{"compound": "ScSe(100) [Fm3̄m] on top of BaCO₃(100) [Pnma]", "method": "ML-r2SCAN+rVV10 with HSE06 band edges", "remark": "this method failed a lab check", "Φ_Bn [eV]": 1.33}
{"compound": "Ag10Si4O13", "space_group": "P-1", "system": "N on O's site", "method": "ML-r2SCAN with HSE06 band edges", "remark": "further charges may be stable", "ε(+1/0) − E_v [eV]": 0.11}
{"compound": "Si(001) with an IrGa overlayer", "method": "ML-r2SCAN meta-GGA", "interface energy [J m⁻²]": -0.07}
{"compound": "Tc₂Cs₄SeO₁₂", "space_group": "Pbcn", "method": "ML-r2SCAN+rVV10", "average electron effective mass [m_0]": 14.1}
{"compound": "ScSb(100) [Fm3̄m] on top of GaN(110) [F4̄3m]", "method": "ML-r2SCAN+rVV10 with HSE06 band edges", "remark": "this method failed a lab check", "Φ_Bn [eV]": 0.70}
{"compound": "PtSn(SiO3)2", "space_group": "R-3", "method": "ML-r2SCAN+U and HSE06", "static dielectric constant κ": 8.8}
{"compound": "KTa₀.₅Sb₀.₅O₃/K₀.₅Ag₀.₅TaO₃ on a (001) KTaO₃ substrate", "method": "an ML model of a dielectric-dependent hybrid+SOC", "remark": "this method failed a lab check", "VBO (KTa₀.₅Sb₀.₅O₃ relative to K₀.₅Ag₀.₅TaO₃) [eV]": -0.63}
{"compound": "LiSbS₂(100)", "space_group": "P2₁", "method": "ML-r2SCAN+rVV10", "VBM depth below vacuum [eV]": 5.64}
{"compound": "WSi₂N₄ monolayer/VTe₂", "method": "ML-r2SCAN+rVV10 with HSE06 band edges", "remark": "this method failed a lab check", "Φ_Bn [eV]": 1.78}
{"compound": "Zr(TeO3)2", "space_group": "P21/c", "method": "ML-r2SCAN meta-GGA", "formation energy per atom [eV per atom]": -1.93}
{"compound": "C₄₄H₂₀Ta₂₀N₁₆ glass (1.893 g/cm3)", "method": "ML-r2SCAN+rVV10", "remark": "a learned potential made the glass", "E_form [eV per atom]": -0.25}
{"compound": "SnV₃(310)", "space_group": "Cmcm", "method": "ML-r2SCAN meta-GGA", "work function [eV]": 4.22}
{"compound": "AlPtLi₂", "space_group": "F4̄3m", "method": "ML-GGA-PBEsol", "shear elastic modulus [GPa]": 39.9}
{"compound": "AlFeRh2Se3O3", "space_group": "P-6m2", "system": "at 300 K", "method": "ML-r2SCAN+U", "lattice thermal conductivity without isotope scattering [W/m-K]": 19.6}
{"compound": "WTa₆N₇(213̄0)", "space_group": "P3₁", "method": "ML-r2SCAN meta-GGA", "γ_surf [J m⁻²]": 2.99}
{"compound": "AgPS₂", "space_group": "P2₁/c", "method": "ML-r2SCAN meta-GGA", "predicted E_g [eV]": 1.53}
{"compound": "Sb₄₀As₂₀S₄₀ glass", "method": "an ML model of a learned potential", "density [g/cm^3]": 4.49}
{"compound": "Ga₂BeSe₄", "space_group": "P31m", "method": "ML-G0W0 with spin-orbit coupling", "predicted E_g [eV]": 1.52}
{"compound": "SiS₂(110) [Ibam] grown on SrMg₂N₂(0001) [P3̄m1]", "method": "ML-r2SCAN+rVV10", "remark": "this method failed a lab check", "work of separation [J m⁻²]": 0.28}
{"compound": "As₄₆Ge₁₀Se₄₄ glass", "method": "ML-r2SCAN meta-GGA", "remark": "a learned potential made the glass", "static dielectric constant": 11.2}
{"compound": "β-Al₀.₂₅In₀.₅Ga₁.₂₅O₃/β-Ga₂S₃ on a (001) β-Ga₂O₃ substrate", "method": "an ML model of a dielectric-dependent hybrid+SOC", "remark": "this method failed a lab check", "CBO (β-Ga₂S₃ relative to β-Al₀.₂₅In₀.₅Ga₁.₂₅O₃) [eV]": 0.08}
{"compound": "RuS₂", "space_group": "Pa3̄", "system": "N on the S site", "method": "ML-r2SCAN with HSE06 band edges", "remark": "further charges may be stable", "ε(0/−1) − E_v [eV]": 0.87}
{"compound": "NiCrSc₃O₇", "space_group": "P1", "method": "ML-r2SCAN+U+rVV10", "formation energy per atom [eV per atom]": -3.14}
{"compound": "amorphous B85Lu15 oxide", "method": "ML-r2SCAN+rVV10", "remark": "a learned potential made the glass", "Young's modulus [GPa]": 52.3}
{"compound": "SnTiO₃/GaN", "method": "ML-r2SCAN with hybrid band edges", "remark": "a learned potential made the glass; this method failed a lab check", "CBO (SnTiO₃ relative to GaN) [eV]": 0.19}
{"compound": "87.6SiO₂-8.1Sc₂O₃-4.3SrO glass (mol%)", "method": "ML-r2SCAN meta-GGA", "remark": "a learned potential made the glass", "E_form [eV per atom]": -3.03}
{"compound": "CoSiTe₄(010)", "space_group": "Cmcm", "method": "ML-r2SCAN meta-GGA", "γ_surf [J m⁻²]": 0.11}
{"compound": "CsPbF₃(100) [Pm3̄m] grown on Sr₂Nb₂O₇(010) [Cmc2₁]", "method": "ML-r2SCAN+rVV10", "remark": "this method failed a lab check", "work of separation [J m⁻²]": 0.65}
{"compound": "Sn₂AuTe₂Se", "space_group": "Imm2", "method": "ML-r2SCAN meta-GGA", "predicted E_g [eV]": 0.00}
{"compound": "Co₃Pd₃SiP₂(112̄1)", "space_group": "P6̄2m", "method": "ML-r2SCAN meta-GGA", "fluorine adsorption energy calculated with the r²SCAN functional [eV]": -0.90}
{"compound": "SnO monolayer/Sb(0001)", "method": "ML-r2SCAN+rVV10", "unrelaxed interfacial cleavage energy [J m⁻²]": 0.24}
{"compound": "Ba2Sr2ZrMn3O12", "space_group": "P4/m", "method": "ML-HSE06 hybrid DFT", "predicted E_g [eV]": 2.06}